Estimates, from a fitted model

# ML-estimated electron affinity EA [electron-volts]; ML-estimated low-frequency dielectric constant; ML-estimated formation enthalpy [eV/atom]
H$_8$AuC$_2$S$_2$O$_4$Cl = 3.8, 5.4, -0.58
PbBr$_4$ (space group #61) = 4.9, 9.7, -0.56
Cd3MgS4 = 4.3, 8.1, -0.99
Be$_{0.94}$Mg$_{0.06}$Te = 3.1, 8.2, -0.50
SnCI$_3$N$_2$F$_5$ (space group #221) = 4.0, 6.5, -1.00
Rb6Zn9Sb8 = 2.1, 14.2, -0.38
Mo$_{0.3}$S$_{0.7}$ = 4.4, 11.2, -0.88
Nd$_{1.94}$Ga$_{0.06}$Te$_3$ = 4.3, 22.3, -1.66
Mg$_2$GeAs$_4$S$_{10}$ = 4.0, 13.3, -0.55
RbSF7 = 2.3, 4.36, -2.13
RbGeI$_2$Br = 3.3, 14.7, -1.00
Lu$_{0.85}$Sc$_{0.15}$F$_3$ = 1.5, 9.4, -4.33
Zn$_{0.86}$Sn$_{1.14}$N$_2$ = 4.6, 13.0, -0.11
BaCu2GeO4 = 3.0, 10.9, -1.78
GeH$_6$I$_3$NC = 3.8, 6.0, -0.28
EuLu$_2$S$_4$ = 3.3, 14.2, -2.35